LiVWO₆ (I-4) was studied in ML-r2SCAN+rVV10, where its effective mass of a hole (m*_h) equals 3.8 m_0.
Ra₂Al₃InSb₄O₁₄ (R32) was studied in ML-r2SCAN, where its effective mass of a hole (m*_h) equals 4.1 m_0.
Cs₄CdBaSn₂ (C2/m) was studied in ML-r2SCAN, where its effective mass of a hole (m*_h) equals 1.32 m_0.
Nb₈OF₃₈ (P4₂/mmc) was studied in ML-r2SCAN+rVV10, where its effective mass of a hole (m*_h) equals 23.2 m_0.
Ti₅V₂Fe₂O₁₈ (Fdd2) was studied in ML-r2SCAN+U+rVV10, where its effective mass of a hole (m*_h) equals 4.4 m_0.
Within ML-r2SCAN+rVV10, SiBr₃F (P-4) is found to have an effective mass of a hole (m*_h) of 4.4 m_0.
Ta₅V₃As₂O₂₅ (F-43m) was studied in ML-r2SCAN, where its effective mass of a hole (m*_h) equals 5.2 m_0.
GeAs₄S₈ (F-43m) was studied in ML-r2SCAN, where its effective mass of a hole (m*_h) equals 0.78 m_0.
Within ML-r2SCAN, Ra4Na3LiLa4Te4O24 (C2/m) is found to have an effective mass of a hole (m*_h) of 4.8 m_0.
Within ML-r2SCAN, La₂MgPdO₆ (R-3) is found to have an effective mass of a hole (m*_h) of 2.50 m_0.
Within ML-r2SCAN+rVV10, Ta2O5 (P42/m) is found to have an effective mass of a hole (m*_h) of 2.76 m_0.
Within ML-r2SCAN, AcYO₃ (C2) is found to have an effective mass of a hole (m*_h) of 3.9 m_0.
Within ML-r2SCAN+rVV10, MnTeCl₆ (Pnn2) is found to have an effective mass of a hole (m*_h) of 5.7 m_0.
C₆H₁₇GeN₃S₃ (P-1) was studied in ML-r2SCAN+rVV10, where its effective mass of a hole (m*_h) equals 7.3 m_0.
Al2CrAg3P4Se14 (Immm) was studied in ML-HSE06 with spin-orbit coupling where it matters, averaged at 300 K, where its ⟨m_h*⟩ (HSE06) equals 1.39 m_0.
Fe₂C₄O₂H₃SCl (P-1) was studied in ML-r2SCAN+rVV10, where its effective mass of a hole (m*_h) equals 24.8 m_0.